Neural-network predictions for materials that may not exist

Crystal, Space group, Case, Method, Remark, Result
ZnGe(SO4)3, R3c, "(11-20) surface, from the bulk band edges", ML-HSE06, -, E_vac − E_VBM 11.09 eV
Ba6PdN2, C2/m, -, ML-r²SCAN+rVV10, -, predicted VBM–CBM gap 0.00 eV
NbXeF7, P21/c, -, an ML model of an optimally tuned hybrid with spin-orbit coupling, -, predicted VBM–CBM gap 7.81 eV
Nb5Fe4Pd, C2/m, -, ML-r²SCAN, -, predicted VBM–CBM gap 0.00 eV
Cu3Al on amorphous Al2O3 with 2 O/nm² between them, -, -, ML-r²SCAN, a learned potential made the glass; this method failed a lab check, effective work function of the metal on the dielectric 4.45 eV
TiO2(112) [I41/amd] contacted by orthorhombic ScGe2(010), -, -, ML-r²SCAN+rVV10 with HSE06 band edges, this method failed a lab check, Schottky barrier to the conduction band 0.16 eV
HfSi/Ga2AsSb(001) Schottky junction, -, -, ML-r²SCAN, -, interfacial energy per unit area (γ_int) 0.97 J/m²
orthorhombic Al4CO4(010) contacted by tetragonal RuO2(101), -, -, ML-r²SCAN+rVV10 with HSE06 band edges, this method failed a lab check, Schottky barrier to the conduction band 2.91 eV
Mg0.4La0.29Si0.16Ta0.15O1.53 glass, -, -, an ML model of a learned potential, -, ρ 5.18 g cm⁻³
Sn0.78Ga0.16Hf0.06O1.92 glass, -, -, ML-r²SCAN+rVV10, a learned potential made the glass, ρ 6.61 g cm⁻³
Pb3ZrO8, P2/c, -, ML-GW (G0W0 from r²SCAN), -, predicted VBM–CBM gap 1.88 eV
Yb2S2(CS3), Cmcm, -, ML-HSE06, -, predicted VBM–CBM gap 1.29 eV
Ca2C(20-21) surface, P-62m, -, ML-r²SCAN, -, E_vac − EF 2.60 eV
Ir(111) on NiGe(011) (MnP structure), -, -, ML-r²SCAN+rVV10, this method failed a lab check, interfacial work of separation 3.14 J/m²
Sr2ZnP2, Cmc21, "Al-on-Zn substitution, at the defect's most favorable μ limit", ML-r²SCAN+rVV10 with HSE06 band edges, further charges may be stable, defect formation enthalpy with the Fermi energy at midgap 0.29 eV
NiCo5Se8, I212121, -, ML-r²SCAN, -, intraband plasma frequency 1.76 eV
amorphous Zr51Fe29Si20 oxide, -, -, ML-r²SCAN+rVV10, a learned potential made the glass, formation energy E_f -3.15 eV atom⁻¹
Si0.90625Ge0.09375/Si0.9375Sn0.0625 on Si(001), -, -, ML-HSE06 + SOC, this method failed a lab check, CBO (Si0.9375Sn0.0625 − Si0.90625Ge0.09375) -0.05 eV
Ba2Sn3O8, C2/m, -, ML-r²SCAN0, -, εs 9.4
ZnTa3Rh3, Cmmm, -, ML-r²SCAN, -, enthalpy of formation -0.43 eV atom⁻¹
Ge0.57In0.21Si0.14Hf0.08O1.895 glass, -, -, ML-r²SCAN+rVV10, a learned potential made the glass, ρ 4.77 g cm⁻³
amorphous Si55Ni35Ca10 oxynitride with 16% N, -, -, ML-r²SCAN with HSE06's shift, a learned potential made the glass; this method failed a lab check, predicted Tauc gap energy ET 4.60 eV
Sc5P2O10F, C2/m, -, ML-r²SCAN, -, εs 15.2
tetragonal HfO2(100)/tetragonal CaCrO4(101) interface, -, -, ML-r²SCAN+rVV10 with HSE06 band edges, -, VBO (HfO2 − CaCrO4) 0.90 eV